Surrogate-model predictions

Crystal  Theory  Remark  Work per unit area to separate the interface into two free surfaces [J m⁻²]
NiSi (001) [Pnma]/LuMg (100) [Pm3̄m] interface  ML-estimated r2SCAN+rVV10  -  3.79
Hf₃Al₃C₅ (0001) [P6₃/mmc]/Pt (110) [Fm3̄m] interface  ML-estimated r2SCAN+rVV10  -  4.86
ZnRh₂O₄ (110) [Fd3̄m]/PtAs₂ (110) [Pa3̄] interface  ML-estimated r2SCAN+rVV10  -  2.49
NbO (110) [Pm3̄m]/Zr₂Se (110) [Pnnm] interface  ML-estimated r2SCAN+rVV10  -  2.19
Al (111) [Fm3̄m]/MgWO₄ (010) [P2/c] interface  ML-estimated r2SCAN+rVV10  this method failed a lab check: work of separation  0.62
Nb₃Te (100) [Pm3̄n]/TaSb₂ (101̄) [C2/m] interface  ML-estimated r2SCAN+rVV10  -  2.28
NiSb (101̄0) [P6₃/mmc]/Pt (110) [Fm3̄m] interface  ML-estimated r2SCAN+rVV10  -  3.24
P63/mmc Lu(0001) on Cmcm ZrSi2(010)  ML-estimated r2SCAN+rVV10  -  3.82
Im-3m Cs(111) on P63/mmc Zr2InN(0001)  ML-estimated r2SCAN+rVV10  -  0.85
TiC (100) [Fm3̄m]/BaNb₄O₆ (001) [P4/mmm] interface  ML-estimated r2SCAN+rVV10  -  2.54
I4/mcm V5Si3(100) on I4/mmm Ba2SnO4(001)  ML-estimated r2SCAN+rVV10  this method failed a lab check: work of separation  1.52
Al₂TiO₅ (010) [Cmcm]/Ge (111) [Fd3̄m] interface  ML-estimated r2SCAN+rVV10  -  1.18
Gd₂BiO₂ (101) [I4/mmm]/HfTe₅ (010) [Cmcm] interface  ML-estimated r2SCAN+rVV10  -  0.83
Fd-3m HfW2(100) on Fd-3m Si(100)  ML-estimated r2SCAN+rVV10  this method failed a lab check: work of separation  4.47
CaNb₂O₆ (100) [Pbcn]/TiO₂ (101) [I4₁/amd] interface  ML-estimated r2SCAN+rVV10  -  0.7
BeF₂ (101̄1) [P3₁21]/Se (101̄0) [P3₁21] interface  ML-estimated r2SCAN+rVV10  -  0.26